None of the values below was calculated or measured; each is a machine-learned estimate of what the named method would yield. Some random noise has been added.

The table lists the ML-HSE06 hybrid DFT binding energy of the complex for neutral defects (isolated defects minus complex) for Cd on Si's site next to interstitial Ru in diamond cubic Si (Fd-3m) as about 1.8 eV.
At the ML-r2SCAN meta-GGA level, the relaxed interfacial work of separation for the interface between In(101) and zircon-type ScPO4(100) containing 8.8 boron atoms per square nanometre (remark: not checked against measurements) is 0.4 J/m^2.
As for tungsten at an interstitial site sitting between the YB2 film and the Si(111) surface (remark: an idealized interface), the bulk-to-interface transfer energy (dopant energy at the best interface site minus that in the semiconductor) with ML-r2SCAN meta-GGA comes out at -1.28 eV.
With the ML-r2SCAN meta-GGA functional, the separation energy per unit area (after relaxation, impurity kept on the side that minimizes the energy) for W-terminated tungsten carbide-type WC(0001) coated with Ag(111), with 0.86 ML of fluorine at the boundary (remark: not checked against measurements) works out to about 0.3 J/m^2.
Property: complex binding energy (neutral pair from neutral constituents, positive = bound); system: aluminum on the silicon site neighboring indium on the silicon site in zinc blende Si₀.₅Ge₀.₅ (an ordered alloy); ML-HSE06 hybrid DFT value: 0.5 eV.
With ML-HSE06 hybrid DFT, the complex binding energy (neutral pair from neutral constituents, energy released on pairing) for a silver interstitial adjacent to a chromium interstitial (Ag(i)–Cr(i)) in α-tin monoxide (No. 129) is 0.0 eV.
We report the ML-r2SCAN+rVV10 work of separation (relaxed separated slabs minus the joined interface, per unit area, with the impurity on its preferred side) for a layer of Ni(111) on a substrate of Ga2O3(0001) (corundum type) with 4.7e14 atoms/cm² of boron sandwiched between them (remark: this method failed a lab check: a work of adhesion's change between two substrates) as about 3.22 J/m^2.
Note on the Cu(111)/rock salt-type TiN(001) boundary decorated with 7.0 atoms/nm² of boron (remark: not checked against measurements): separation energy per unit area (after relaxation, impurity kept on the side that minimizes the energy) with ML-r2SCAN meta-GGA is 2.4 J/m^2.
ML-r2SCAN meta-GGA predicts the interface segregation energy (lowest-energy interface site minus semiconductor bulk site) for sulfur occupying one Si site at the SiGe(100) face beneath a layer of VPd3 (remark: an idealized interface) to be about -1.4 eV.
The table lists the ML-r2SCAN+rVV10 film-substrate work of separation (including relaxation, with the impurity remaining on the surface where it is more stable) for the interface between Rh(111) and CuAl2-type Ni2B(101) containing chlorine impurities at 1.3e15 cm⁻² (remark: this method has passed no lab check, and failed one on pairs that react) as 2.1 J/m^2.
Estimated separation energy per unit area (after relaxation, impurity kept on the side that minimizes the energy) for a layer of Tl(0001) on a substrate of rock salt-type KBr(001) with 5.5 atoms of boron per square nanometre sandwiched between them (remark: this method failed a lab check: a work of adhesion's change between two substrates) (ML-r2SCAN+rVV10): about 0.3 J/m^2.
Q: What is the ML-HSE06 hybrid DFT trap binding energy (last interstitial only, all species neutral, positive if trapped) for the P2V cluster in diamond cubic Si with one oxygen atom in an interstitial position attached? A: 2.6 eV.
The ML-HSE06 hybrid DFT number for the binding energy of the complex (isolated defects minus complex) for neutral pair from neutral constituents of the (H_O–Nb_Ge) defect complex in rutile germanium oxide (P4₂/mnm) is about 1.35 eV.
The Eb (neutral pair from neutral constituents, positive = bound) obtained with ML-HSE06 hybrid DFT for the complex formed by vanadium in an interstitial position and Ta on a lattice site in Ge is 1.64 eV.
For the segregation energy (best interface site versus semiconductor bulk, negative values favour pile-up) of sodium at an interstitial site at the interface that Ge(100) forms with CaSi (remark: an idealized interface), ML-r2SCAN meta-GGA yields about -1.3 eV.
For the binding energy (positive if they attract) (between neutral defects) for the Sb-Ti pair (Sb<sub>P</sub>–Ti<sub>i</sub>) in InP, the ML-HSE06 hybrid DFT value is 0.66 eV.
